Surrogate-model predictions

## 4H-SiC [P63mc], Mn substituting for Si and substitutional N on the Si site on neighbouring sites
ML-estimated HSE06 results
charge-neutral pair binding energy: 1.5 eV

## diamond cubic Si, nearest-neighbour pair of Mn at an interstitial site and substitutional Se on the Si site
ML-HSE06 results
E_B (neutral): 1.05 eV

## α-Al2O3, nearest-neighbour pair of an extra Li atom between lattice sites and the Li interstitial
surrogate HSE06 results
energy lowering upon pairing, Li_i(-1) + Li_i(+1) → Li_i–Li_i(0): 1.7 eV

## bixbyite Y2O3, vacant O site and the C_O substitutional defect on neighbouring sites
surrogate HSE06 results
binding energy for E_F pinned at mid-gap: 0.5 eV

## wurtzite GaN, single Y atom replacing Ga with a single K interstitial as its nearest neighbour
surrogate HSE06 results
complex binding energy for total charge +1: 0.11 eV

## bixbyite In2O3 [Ia-3], interstitial C next to interstitial Co
estimated HSE06 results
binding energy (positive if they attract) (C_i(0) + Co_i(+1) + e⁻ → C_i–Co_i(0)): 0.86 eV

## rhombohedral LaAlO3, Ga substituting for La immediately neighbouring one Fe atom in an interstitial position
ML-estimated HSE06 results
charge-conserving binding energy for Ga_La(0) + Fe_i(+3) → Ga_La–Fe_i(+3): 1.11 eV

## α-Ge, Sn on Ge's site next to interstitial Cu
ML-estimated HSE06 results
neutral binding energy: 0 eV